According to ML-r2SCAN+rVV10, amorphous 24In2O3·39MgO·31.2SiO2·5.8Al2O3 (remark: a learned potential made the glass) has a dens. of 4.49 g/cm³. According to ML-r2SCAN+rVV10 with HSE06 band edges, a TiW(100) [bcc (100)]/RbErS2(10-14) Schottky contact (remark: this method failed a lab check; 4f levels left out) has an electron Schottky barrier of 0.40 eV.